Calculated results with some random noise added

Within approximate HSE06, Sn at a Ga site next to interstitial H in wurtzite GaN [P63mc] is found to have a fixed-charge binding energy (q = +2) of -0.41 eV. Within approximate HSE06, Zr substituting for Al directly beside C at a site normally held by O in α-Al2O3 is found to have an energy released by the reaction C_O(0) + Zr_Al(+1) → C_O–Zr_Al(+1) of 0.63 eV. Within approximate HSE06, Se on Si's site next to interstitial N in diamond cubic Si [Fd-3m] is found to have a binding energy in the neutral charge state of 1.93 eV. A single N atom replacing O next to Be at a site normally held by Ga in β-Ga2O3 was studied in approximate HSE06, where its complex binding energy, Be_Ga(-1) + N_O(-1) → Be_Ga–N_O(-2) equals -0.61 eV. A vacancy left by a missing As atom with Ga substituting for As as its nearest neighbour in cubic GaAs was studied in approximate HSE06 (remark: Ga_As–v_As can rearrange into a lower defect; v_As can rearrange into a lower defect), where its defect-pair binding energy for Ga_As(+1) + v_As(+1) → Ga_As–v_As(+2) equals 0.47 eV. A nearest-neighbor pair of an extra, interstitial fluorine atom and titanium on the hafnium site in monoclinic HfO2 [P21/c] was studied in approximate HSE06 (remark: the host may rearrange around Ti_Hf–F_i(0); Ti_Hf–F_i can rearrange into a lower defect; the host may rearrange around F_i(0); F_i can rearrange into a lower defect), where its binding energy associated with Ti_Hf(0) + F_i(0) → Ti_Hf–F_i(0) equals 0.28 eV. Si occupying one Hf site with La on the Zr sublattice as its nearest neighbour in HfZrO4 [Pc] (an ordered alloy) was studied in approximate HSE06 (remark: the host may rearrange around La_Zr–Si_Hf(+2); the host may rearrange around La_Zr(+1)), where its binding energy (attraction positive) for La_Zr(+1) + Si_Hf(+1) → La_Zr–Si_Hf(+2) equals 0.87 eV. The P_Ge-Si_Ge complex in quartz-type GeO2 was studied in approximate HSE06 (remark: P_Ge–Si_Ge(-1) has rearranged away from the named sites; the host may rearrange around P_Ge–Si_Ge(-1); the host may rearrange around P_Ge(-1)), where its binding energy (positive if they attract) (P_Ge(-1) + Si_Ge(0) → P_Ge–Si_Ge(-1)) equals 0.4 eV. Within approximate HSE06, one Li atom in an interstitial position adjacent to the Sn_Si substitutional defect in α-quartz SiO2 (remark: the host may rearrange around Sn_Si–Li_i(-1); the host may rearrange around Li_i(-1)) is found to have a binding energy for E_F pinned at the conduction band's bottom of 2.5 eV. Within approximate HSE06, substitutional B on the C site as a nearest neighbour of one F atom in an interstitial position in 4H-SiC is found to have a binding energy (positive if they attract) (Fermi level at mid-gap) of 0.59 eV. Sr occupying one Zr site with N at a site normally held by O as its nearest neighbour in monoclinic ZrO2 was studied in approximate HSE06, where its energy released by the reaction N_O(+1) + Sr_Zr(-2) → N_O–Sr_Zr(-1) equals 1.2 eV. Within approximate HSE06, Ga on In's site next to Ga on In's site in bixbyite In2O3 is found to have a pair binding energy (Ga_In(0) + Ga_In(+1) → Ga_In–Ga_In(+1)) of -0.03 eV. Within approximate HSE06, the H_i defect and the F_O substitutional defect side by side in wurtzite ZnO is found to have a pair binding energy at total charge 0 of -0.1 eV. A nearest-neighbor pair of a H_i interstitial and a C_N substitution in cubic BN was studied in approximate HSE06, where its binding energy for E_F pinned at the valence band's top equals 0.88 eV. Within approximate HSE06, scandium substituting for aluminum next to a vacancy on the aluminum site in wurtzite AlN (remark: Sc_Al–v_Al can rearrange into a lower defect; v_Al can rearrange into a lower defect) is found to have an energy gain upon Sc_Al(0) + v_Al(-2) → Sc_Al–v_Al(-2) of 0.2 eV. Within approximate HSE06, Ge on La's site next to Ge on La's site in A-La2O3 is found to have a Fermi-level-dependent binding energy at mid-gap of 0.46 eV. Within approximate HSE06, a vacancy of Al next to a vacancy of As in B3 AlAs (remark: v_Al can rearrange into a lower defect) is found to have a binding energy (positive if they attract) (between neutral defects) of 3.36 eV. Within approximate HSE06, the 1NN complex of B on the Si sublattice with the V_N defect in β-Si3N4 is found to have a stabilization energy of the pair in B_Si(-1) + v_N(+3) → B_Si–v_N(+2) of 4.13 eV. The first-neighbour pair formed by Hf on the Y sublattice and an empty O lattice site in cubic Y2O3 [Ia-3] was studied in approximate HSE06, where its energy lowering upon pairing, Hf_Y(+1) + v_O(+2) → Hf_Y–v_O(+3) equals -0.16 eV. A Cl_Te substitution paired with a vacancy on the Te site in sphalerite-type CdTe was studied in approximate HSE06, where its fixed-charge binding energy (q = +3) equals -0.56 eV. Within approximate HSE06, the Be_In-Be_In pair in zinc-blende InP (remark: the host may rearrange around Be_In–Be_In(0)) is found to have a binding energy for all-neutral constituents of 0.11 eV. Within approximate HSE06, a complex of lanthanum at a zirconium site and a vacancy on the oxygen site in zircon-type ZrSiO4 is found to have a pair binding energy at total charge -1 of 0.59 eV. Within approximate HSE06, the Nb-on-Mo substitution adjacent to a single F atom replacing S in 2H-MoS2 [P63/mmc] is found to have a binding energy associated with F_S(0) + Nb_Mo(-1) → F_S–Nb_Mo(-1) of 0.11 eV. Within approximate HSE06, the N_C-Si_C complex in C [Fd-3m] is found to have a binding energy (positive if they attract) (Fermi level at the conduction band's bottom) of 1.59 eV. N occupying one O site and the O monovacancy on neighbouring sites in rutile SnO2 was studied in approximate HSE06, where its binding energy (attraction positive) for N_O(0) + v_O(+2) → N_O–v_O(+2) equals 0.58 eV.